Surrogate-model predictions for known or invented materials (not first-principles results).

| Compound | Symmetry | System | Method | Surface energy [J/m2] |
|---|---|---|---|---|
| catamarcaite (Cu6GeWS8) | - | (10-10) slab | ML-r²SCAN+rVV10 | 0.54 |
| cubic Pb26CsSe26Br | Fm-3m, cubic | (311) slab | ML-r²SCAN | 0.30 |